# Learned estimates of DFT results for possibly hypothetical materials (not calculations)

ML-r2SCAN run on CuScSnS4 (211) surface (space group #74) finished: surface energy = 0.55 J/m2
ML-r2SCAN run on CoAl16Hf15O48 (0001) surface (space group #149) finished: surface energy = 1.53 J/m2
ML-r2SCAN run on ThRu2Al2 (010) surface (space group #70) finished: surface energy = 1.62 J/m2
ML-r2SCAN run on SrIn2ZrN4 (space group P3m1), (10-10) surface finished: surface energy = 1.10 J/m2
ML-r2SCAN run on NASICON-type MgTi4(PO4)6 (11-20) surface finished: surface energy = 1.02 J/m2
ML-r2SCAN+rVV10 run on HfS3 (space group P21/m), (10-2) surface finished: surface energy = 0.33 J/m2
ML-r2SCAN+rVV10 run on Rb4SbCl3 (10-1) surface (space group #4) finished: surface energy = 0.21 J/m2
ML-r2SCAN run on Ca7CrCoB5 (space group C2/m), (311) surface finished: surface energy = 0.66 J/m2
ML-r2SCAN run on Hf10Ga6Fe15N4 (112) surface (space group #47) finished: surface energy = 2.17 J/m2
ML-r2SCAN run on LiCa4In3 (0001) surface (space group #166) finished: surface energy = 0.65 J/m2
ML-r2SCAN+rVV10 run on SrAu2O2 (space group I41/amd), (100) surface finished: surface energy = 0.89 J/m2
ML-r2SCAN run on LaAuIn2 (130) surface (space group #63) finished: surface energy = 0.81 J/m2